ML estimates:

We ran ML-r²SCAN+rVV10 with HSE06 band edges on an Au(100)/RbO(001) stack (remark: this method failed a lab check) and found that its Schottky barrier Φn is 2.6 eV.